Estimated by a model fitted to DFT

P-62m TaN(10-11) on C2/c NdNbO4(010) by ML-estimated r²SCAN+rVV10 (remark: this method failed a lab check: work of separation) -> interfacial work of separation 1.96 J m-2
Cmcm YSi(111) on Fm-3m CdF2(110) by ML-estimated r²SCAN+rVV10 (remark: this method failed a lab check: work of separation) -> interfacial work of separation 2.1 J m-2
TaS2(0001) on top of Ba2ZnN2(001) by ML-estimated r²SCAN+rVV10 (remark: this method failed a lab check: work of separation) -> interfacial work of separation 1.2 J m-2
Ti3InN(100) on top of In(110) by ML-estimated r²SCAN+rVV10 -> interfacial work of separation 2.18 J m-2
Ca4P2O(101) on top of Ag2ZnSiS4(010) by ML-estimated r²SCAN+rVV10 -> interfacial work of separation 0.99 J m-2
Pa(101) on top of Rb2PtC2(10-10) by ML-estimated r²SCAN+rVV10 (remark: this method failed a lab check: work of separation) -> interfacial work of separation 0.98 J m-2
FePt(100) on top of Pb(100) by ML-estimated r²SCAN+rVV10 -> interfacial work of separation 2.16 J m-2
P6/mmm ScB2(0001) on P63mc BeO(11-20) by ML-estimated r²SCAN+rVV10 (remark: this method failed a lab check: work of separation) -> interfacial work of separation 1.19 J m-2
I4/mmm CaO2(001) on Fm-3m SrF2(110) by ML-estimated r²SCAN+rVV10 -> interfacial work of separation 0.58 J m-2
Hf5Si3(10-10) on top of TiO2(112) [I4_1/amd] by ML-estimated r²SCAN+rVV10 (remark: this method failed a lab check: work of separation) -> interfacial work of separation 2.44 J m-2
YAg(110) on top of NaErS2(10-14) by ML-estimated r²SCAN+rVV10 (remark: this method failed a lab check: work of separation) -> interfacial work of separation 1.23 J m-2
V3B2(201) on top of Pt(100) by ML-estimated r²SCAN+rVV10 -> interfacial work of separation 5.59 J m-2